At the ML-DFT (r2SCAN) level, ZnS (001) with a LaPt2 overlayer shows an interfacial energy of -0.35 J/m2.